Hf3Cu2Sn2Ru10Rh3C3 (P4mm) by ML-r2SCAN → Im ε_inter at ħω = 0.75 eV 38.9
Ag2InSbSe4 (I-4) by ML-r²SCAN with spin–orbit coupling → linear spin-splitting coefficient of the conduction band 0.2457 eV Å